# Properties predicted by machine learning for possibly hypothetical materials

triclinic CoH28N4O12S26 (space group P-1) by ML-DFT-HSE06 -> predicted bandgap energy 3.29 eV
cubic CoMnTeTi (space group F-43m) by ML-DFT-HSE06 -> predicted bandgap energy 0.00 eV
tetragonal CsFeGe2O6 (space group I41/a) by ML-DFT-HSE06 -> predicted bandgap energy 4.59 eV
monoclinic CaSe3Si (space group C2/m) by ML-DFT-HSE06 -> predicted bandgap energy 2.70 eV
cubic F6NaRb2Rh (space group Fm-3m) by ML-DFT-HSE06 -> predicted bandgap energy 4.53 eV
trigonal InSe3Si (space group P-31m) by ML-G0W0 with spin-orbit coupling -> predicted bandgap energy 1.80 eV
ZnGe2O5 (space group Pnma) by ML-DFT-HSE06 -> predicted bandgap energy 4.27 eV
monoclinic Al6Ni5O14 (space group C2/m) by ML-GW (G0W0@r2SCAN) -> predicted bandgap energy 4.42 eV